Estimates from a network trained on simulations for materials that may not exist (not first-principles results):

compound; symmetry; functional; result
CaP2Zn3; C2/m; ML-DFT-r2SCAN; lowest plasmon 14.9 eV
Pnnm Pd2B (010) on a Fm-3m SnF3 (100) substrate; -; ML-r²SCAN+rVV10; shortest distance across 2.23 Å
GdO9Ta3; P21/m; ML-DFT-r2SCAN; elastic constant (C13) 98 GPa
Co3Eu2FeP4; I4/mmm; ML-DFT-r2SCAN; colour CIELAB (L*) 74.2